Surrogate-model predictions

[surrogate HSE06] monoclinic HfO2, extra Ni atom between lattice sites immediately neighbouring Mo substituting for Hf: neutral-state association energy = 0.44 eV
[ML-HSE06] corundum (Al2O3), O_i defect adjacent to B occupying one Al site: binding energy of the +1 complex = 1.39 eV